monolayer palladium diselenide on a tungsten disilicide (110) electrode; ML-r2SCAN+rVV10 with HSE06 band edges (remark: this method failed a lab check); Schottky barrier to the conduction band: 0.9 eV
La2Mo2O9 (space group P-1), neutral La vacancy, La-rich; ML-r²SCAN; energy of formation: 13.3 eV
RhRuTe$_4$ (space group P2$_1$/c); ML-r²SCAN; ΔH$_f$: -0.4 eV per atom
Ba$_{12}$Hf$_4$CoCu$_3$ (space group Pmmn); ML-r²SCAN; shear elastic modulus: 8 GPa
Ca$_2$ZnTi$_2$O$_7$ (space group P2$_1$/c); ML-DD-RSH-CAM with spin-orbit coupling; predicted electronic band gap: 5.5 eV
Rh(001) on CoSi(110) (FeSi structure); ML-r2SCAN+rVV10 (remark: this method failed a lab check); reversible work per unit area to separate the interface into two free surfaces: 4.6 J/m^2
Cs$_2$Sr$_4$As$_3$PbF$_{21}$ (space group C2/m); ML-r²SCAN; hole eff. mass: 11 m0
Ga$_{0.9375}$Al$_{0.0625}$As–GaSb$_{0.125}$As$_{0.875}$ heterointerface, coherently strained to (001)-oriented AlP$_{0.875}$Sb$_{0.125}$; ML-HSE06 + spin-orbit coupling (remark: this method failed a lab check); conduction band offset of GaAs$_{0.875}$Sb$_{0.125}$ with respect to Al$_{0.0625}$Ga$_{0.9375}$As: -0.1 eV
MoO3 (space group Pnma), interstitial H; ML-HSE06 (remark: further charges may be stable); (0/1+) donor level above the valence band: 2.6 eV
KFe$_2$Te$_3$ (space group Cmcm); ML-r2SCAN+rVV10 and PBEsol+U; static ε$_r$: 16
SrPd$_2$ (space group Fd-3m), (111) face; ML-r²SCAN; work function φ: 2.5 eV
Mn$_2$ZnFe$_2$PC$_2$ (space group Imm2), (010) face; ML-BEEF-vdW, on RPBE's structures; BEEF-vdW hydrogen adsorption energy E$_{ads}$: -0.2 eV
Mg15BeS16 (space group I-43m), Mg on Be's site, in the growth that favours it most; ML-r2SCAN+rVV10 with HSE06 band edges (remark: further charges may be stable); defect formation energy with E$_F$ halfway between the VBM and CBM: -0.1 eV
Rb$_2$Ga$_2$O(AsO$_4$)$_2$ (space group P-1), temperature: 300; ML-r²SCAN; κ$_L$ (avg., isotopically pure, 300 K, r2SCAN-BTE): 1.0 W m⁻¹ K⁻¹
Sr$_3$Y$_2$P$_4$ (space group R3); ML-HSE06; ε$_{inf}$: 7.5
Pbcn AlTaO4(010) on Fdd2 Sr3P4(010); ML-r2SCAN+rVV10 (remark: this method failed a lab check); work per unit area to separate the interface into two free surfaces: 1.0 J/m^2
ZnAl2Se2S2 (space group P1), V on Zn's site, in the growth that favours it most; ML-r2SCAN+rVV10 with HSE06 band edges (remark: further charges may be stable); defect formation energy with E$_F$ halfway between the VBM and CBM: 0.9 eV
KMo(C$_2$O$_4$)$_2$·5H$_2$O (space group P2$_1$/m); ML-r2SCAN+U+rVV10; electron effective mass m*: 7 m0
Na$_5$Au$_{10}$Sn$_{16}$ (space group P6$_3$/m), (0001) face; ML-r²SCAN; surface energy γ: 0.5 J/m^2
Sr$_3$LaMnO$_6$ (space group R-3c); ML-r²SCAN; ε$_{inf}$: 4.3
La5Zn4Ge (space group P4/mmm); ML-r²SCAN; shear elastic modulus: 25 GPa
Ni$_6$SbTe$_2$ (space group I4mm); ML-r²SCAN; unscreened plasma frequency: 3.8 eV
Li$_2$Zn$_3$Ga (space group R-3m); ML-r²SCAN; unscreened plasma frequency: 6.6 eV
a-Ga$_{27}$Ge$_{42}$Se$_{31}$ (at.%); ML-r²SCAN (remark: a learned potential made the glass); static k value: 17
HfRh on GaSb(001); ML-r²SCAN; specific interfacial energy: 0.4 J/m^2
Mg$_2$Ta$_3$NbO$_{12}$ (space group Pbcn), pair of Mg_Ta and Ta_Mg antisite defects, charge: 0; ML-r²SCAN; swap energy ΔE$_{swap}$ for two nearby atoms: 1.3 eV
Ca$_2$PtZn$_4$Ge$_3$ (space group P-4m2); ML-r²SCAN; unscreened plasma frequency: 4.4 eV
Sc$_4$Ga$_2$SeS$_8$ (space group P2$_1$); ML-r2SCAN and r2SCAN+rVV10; static ε$_r$: 14
CaMgAu4Se4S4 (space group Pma2); ML-r²SCAN; high-frequency dielectric constant ε$_∞$ (r2SCAN): 8
SrNbVO$_6$ (space group C2); ML-HSE06; predicted electronic band gap: 4.3 eV
a-HfTiO$_4$/monolayer molybdenum disulfide insulator-semiconductor interface; ML-r2SCAN with hybrid band edges (remark: a learned potential made the glass; this method failed a lab check); conduction band offset (CBO, HfTiO$_4$ relative to MoS$_2$): 1.1 eV
Ga on CdSe(0001); ML-r²SCAN; specific interfacial energy: 0.2 J/m^2